Ti3Co2Ag [P4/mmm] by ML-r²SCAN → ρ_0 × λ 14.1 ×10⁻¹⁶ Ω m²
monoclinic ZrTaTe6 [Pm, monoclinic] by ML-r²SCAN → elastic stiffness constant C66 22.7 GPa
cubic NaRh2S4 [Fd-3m, cubic] by ML-r²SCAN → mean sound speed 2.16 km/s
monoclinic Ba2BiTaO6 [C2, monoclinic] by ML-r²SCAN → phonon free energy at 200 K 26.3 meV atom⁻¹
tetragonal Ti5Ru4Zn [P4/mmm, tetragonal] by ML-r²SCAN → Debye temp. 490 K
monoclinic CaNiAl3 [P2_1/m, monoclinic] by ML-r²SCAN → ρλ product along the best axis 11.0 ×10⁻¹⁶ Ω m²
orthorhombic Nb3Ir2Cu [Cmmm, orthorhombic] by ML-r²SCAN → elastic stiffness constant C66 89.1 GPa
orthorhombic Zr3Ni4Sn4 [Immm, orthorhombic] by ML-r2SCAN+rVV10 → density of states at the Fermi level 0.409 per eV per atom
rhombohedral Tl2Mo9Te11 [R-3c, rhombohedral] by ML-r²SCAN → mean atomic volume 27.7 Å³/atom
FeAsMoO6 [P42nm] by ML-r2SCAN+U → slope of ln(magnetic moment) vs. ln(volume) 0.17
tetragonal Hf3Zr9Cr2Mo2 [P4/mmm, tetragonal] by ML-r²SCAN → ratio of bulk modulus to shear modulus 2.81
monoclinic RbLiSi10O21 [P2/c, monoclinic] by ML-r2SCAN + spin-orbit coupling → coefficient α of the linear-in-k spin splitting in the conduction band 0.0000 eV Å